ML-r2SCAN+rVV10 with HSE06 band edges gives Fm-3m TiN(100) on Fm-3m CaS(100), fit 2 (remark: this method failed a lab check) a Schottky barrier height for electrons of 0.65 eV. ML-r2SCAN+rVV10 with HSE06 band edges gives Pm3̄m ScPt₃(110) on a P4mm BaTiO₃(110) substrate (remark: this method failed a lab check) a Schottky barrier height for electrons of 0.22 eV. ML-HSE06 with spin–orbit coupling gives the GaAsSb (Sb content 68.75%)/ZnCdSe (Zn content 43.75%) interface, (001) orientation, at the in-plane lattice constant of InAs (remark: this method failed a lab check) a valence band offset Ev(GaAs₀.₃₁₂₅Sb₀.₆₈₇₅) − Ev(Zn₀.₄₃₇₅Cd₀.₅₆₂₅Se) of 1.26 eV. ML-r2SCAN with HSE06 band edges gives ErS on c-BN(110) (remark: this method failed a lab check; 4f levels left out) a Schottky barrier height for electrons of 2.27 eV. ML-r2SCAN gives a Nb₃Ir contact on InGaP₂(001) an interfacial energy of 0.32 J/m2. ML-r2SCAN+rVV10 with HSE06 band edges predicts that a Mo(110) coating on CaF₂(110) has a Schottky barrier height for electrons of 3.45 eV. ML-r2SCAN gives the (201) surface of monoclinic RbCeF₅ (No. 15) a surface formation energy of 0.24 J/m2. ML-r2SCAN with hybrid band edges predicts that amorphous La0.8Si0.2O0.97N0.42 on GaN (remark: a learned potential made the glass; this method failed a lab check) has an electron injection barrier of 1.24 eV. ML-r2SCAN, from the Fermi surface predicts that Ba2Zr2TaPd12W2 (P4mm) has a directionally averaged Drude plasma energy of 3.39 eV. ML-r2SCAN gives Sr9La3Mg4Cu12 (R-3m) a heat of formation of -0.04 eV per atom. an ML model of the study of adsorption in HSE06 (starting from r2SCAN's structures) gives the (201) surface of tetragonal AuCuSc₂ (No. 123) a DFT-HSE06 adsorption energy of atomic hydrogen of -0.82 eV. ML-r2SCAN predicts that monoclinic BaLaGaTiO₆ (No. 11) has a predicted band gap of 3.44 eV. ML-r2SCAN gives the (213̄0) surface of hexagonal ZrZn₂ (No. 194) an E_vac − EF of 4.03 eV. ML-r2SCAN gives hexagonal Ti₅Sb₃N (No. 193) a ρ(300 K) of 121 μΩ·cm. ML-r2SCAN+rVV10 predicts that a-Sn₀.₅Te₀.₃₅P₀.₁₅O₂.₀₈ (remark: a learned potential made the glass) has an E_form of -1.64 eV per atom. ML-r2SCAN predicts that Sr2Ca5Hf3Pd2O17 (Pnma) (temperature: 300) has an average lattice thermal conductivity κL at 300 K without isotope scattering (Boltzmann transport equation, r2SCAN) of 2.69 W/(m·K). ML-r2SCAN predicts that a crystalline Nb₃Ta/HfSiO₄ gate stack (remark: a learned potential made the glass) has a rigid work of separation of 2.30 J/m2. ML-r2SCAN gives trigonal BaSr₄V₂Ir₅ (No. 143) an intraband plasma frequency of 1.95 eV. ML-r2SCAN gives a Ni₂P contact on N-terminated diamond(111) an interfacial energy of 4.55 J/m2. ML-HSE06 gives interstitial H in K4Tl2Pd3Br6Cl12 (C2/m) (remark: further charges may be stable) a (0/-1) thermodynamic transition level above the valence band edge of 1.88 eV. ML-r2SCAN+rVV10 predicts that double-layer IrOBr₂ (remark: this method failed a lab check) has an interfacial work of separation of 0.279 J/m2. ML-r2SCAN predicts that crystalline PdNi on amorphous Al2O3 with 4.5 O/nm² between them (remark: a learned potential made the glass; this method failed a lab check) has an EWF of 6.02 eV. ML-HSE06 gives triclinic GdAsO₃ (No. 2) a predicted band gap of 4.52 eV. ML-r2SCAN gives hexagonal Ti₁₆Si₃GeP₄N₈ (No. 187) a heat of formation of -1.43 eV per atom. ML-r2SCAN+rVV10 gives a-Al₀.₇₆Ti₀.₁Hf₀.₀₇La₀.₀₇O₁.₅₉ (remark: a learned potential made the glass) an E_form of -3.33 eV per atom. ML-r2SCAN gives hexagonal NaAu (No. 194) (remark: without LO-TO splitting) a highest Γ-point phonon frequency of 168 cm^-1. ML-r2SCAN+rVV10 with HSE06 band edges predicts that Fm3̄m CaS(100)/I4̄2d CuGaSe₂(101), coincidence cell 3 has a valence band offset Ev(CaS) − Ev(CuGaSe₂) of -0.86 eV. ML-r2SCAN+rVV10 predicts that a-Ta₀.₂₄C₀.₇₆ (density 1.996 g/cm³) (remark: a learned potential made the glass) has a Young's modulus (Y) of 183 GPa. ML-HSE06 predicts that a vacant phosphorus site (Va_P) in triclinic BaGe₇P₁₀ (No. 1) (remark: further charges may be stable) has a (0/-1) thermodynamic transition level above the valence band edge of 0.69 eV. ML-r2SCAN+rVV10 gives Pm3̄m SrTiO₃(110) grown on Pm3̄m BaZrO₃(100) (remark: this method failed a lab check) a separation work of 1.40 J/m2. ML-PBEsol predicts that the (211) surface of tetragonal Zn₂Ga₃Cu₁₀Au (No. 139) has an E_vac − EF of 4.62 eV. ML-r2SCAN gives the (110) surface of Nb3Al2C (P4132) an adsorption energy E_ads of H at the r2SCAN level of -1.09 eV.